Calculated results with some random noise added

{"formula": "zircon-type HfSiO₄", "case": "nitrogen-aluminum pair (N_{O}–Al_{Si})", "xc": "approximate hybrid DFT (HSE06)", "binding energy (positive if they attract) (Al_Si(-1) + N_O(+4) → Al_Si–N_O(+3)) [eV]": 4.11}
{"formula": "ferroelectric orthorhombic HfO₂", "case": "titanium-strontium pair (Ti_{Hf}–Sr_{Hf})", "xc": "approximate hybrid DFT (HSE06)", "binding energy (positive if they attract) (Fermi level at the conduction band's bottom) [eV]": -0.55}